Estimated by a model fitted to DFT

ML-hybrid DFT (HSE06) predicts that Ta on Sc's site next to W on Sc's site in cubic Sc2O3 in Ia-3 (remark: shallow levels aren't counted) has a (+3/+2) triple donor level below the conduction band of 1.59 eV. estimated hybrid DFT (HSE06) predicts that Mo on Hf's site next to interstitial H in monoclinic HfO2 in P21/c (remark: shallow levels aren't counted) has a (0/−1) acceptor level below the conduction band of 1.59 eV. ML-hybrid DFT (HSE06) predicts that a pair made of a tantalum atom occupying a molybdenum lattice site and the manganese interstitial in 2H-molybdenum disulphide in P6₃/mmc, no. 194 (remark: shallow levels aren't counted) has a (+1/0) donor level below the conduction band of 0.17 eV.